Surrogate-model predictions

{"formula": "beta-SiC", "case": "complex of substitutional phosphorus on the carbon sublattice and a copper atom at an interstitial site", "xc": "ML-estimated HSE06", "neutral binding energy [eV]": 0.76}
{"formula": "ZnTe", "sg": "F-43m", "case": "niobium in place of one zinc atom paired with titanium in place of one zinc atom", "xc": "ML-predicted HSE06", "fixed-charge binding energy for Nb_Zn(+1) + Ti_Zn(+1) → Nb_Zn–Ti_Zn(+2) [eV]": -0.2}
{"formula": "α-quartz SiO2", "case": "nearest-neighbor pair of a Na_i interstitial and Cu in place of one Si atom", "xc": "ML-predicted HSE06", "neutral binding energy [eV]": 7.53}
{"formula": "quartz-type GeO2", "case": "Be on Ge's site next to Sc on Ge's site", "xc": "surrogate HSE06", "complex binding energy for total charge -2 [eV]": 0.07}
{"formula": "zinc-blende GaAs", "case": "nearest-neighbor pair of a tellurium atom occupying an arsenic site and germanium at a gallium site", "xc": "estimated HSE06", "charge-neutral pair binding energy [eV]": -0.1}
{"formula": "polar orthorhombic HfO2", "case": "lanthanum replacing a hafnium atom beside beryllium in place of one hafnium atom", "xc": "estimated HSE06", "equilibrium binding energy at mid-gap [eV]": 0.25}
{"formula": "rhombohedral LaAlO3", "case": "complex of yttrium in place of one aluminum atom and an iron interstitial", "xc": "ML-HSE06", "binding energy (positive if they attract) (Fermi level at the conduction band's bottom) [eV]": 0.28}
{"formula": "beta-Ga2O3", "sg": "C2/m", "case": "nearest-neighbour pair of Ca at a site normally held by Ga and the Ta-on-Ga substitution", "xc": "ML-predicted HSE06", "energy released by the reaction Ca_Ga(-1) + Ta_Ga(+2) → Ca_Ga–Ta_Ga(+1) [eV]": 1.03}
{"formula": "SiGe, ordered as zinc blende (the real alloy is random)", "case": "B_Si-H_Ge pair", "xc": "ML-estimated HSE06", "pair binding energy for a Fermi level at the valence band's top [eV]": -0.55}
{"formula": "wurtzite GaN", "case": "Cd_Ga-La_Ga pair", "xc": "ML-predicted HSE06", "binding energy (positive if they attract) (Cd_Ga(0) + La_Ga(0) → Cd_Ga–La_Ga(0)) [eV]": 0.33}
{"formula": "wurtzite ZnO", "case": "nearest-neighbor pair of interstitial N and Al at a Zn site", "xc": "ML-predicted HSE06", "binding energy for all-neutral constituents [eV]": 1.77}
{"formula": "β-Si3N4", "case": "nearest-neighbor pair of a Li interstitial and a B atom occupying a Si site", "xc": "surrogate HSE06", "binding energy evaluated at mid-gap [eV]": 1.13}
{"formula": "hafnon, HfSiO4", "case": "Ta on the Si site paired with a missing Hf atom", "xc": "surrogate HSE06", "stabilization energy of the pair in Ta_Si(+1) + v_Hf(0) → Ta_Si–v_Hf(+1) [eV]": 1.15}
{"formula": "α-Al2O3", "case": "complex of an Ag atom occupying an Al site and Be on the Al site", "xc": "ML-estimated HSE06", "charge-neutral pair binding energy [eV]": 0.84}
{"formula": "InGaZnO4", "sg": "P2/m", "case": "W in place of one Ga atom beside substitutional Hf on the In sublattice, an ordered alloy", "xc": "surrogate HSE06", "stabilization energy of the pair in Hf_In(+1) + W_Ga(+3) → Hf_In–W_Ga(+4) [eV]": -0.59}
{"formula": "bixbyite In2O3", "sg": "Ia-3", "case": "complex of an extra Fe atom between lattice sites and the Y_In substitutional defect at nearest-neighbour separation", "xc": "ML-HSE06", "binding energy (positive if they attract) (Y_In(0) + Fe_i(0) → Y_In–Fe_i(0)) [eV]": 0.1}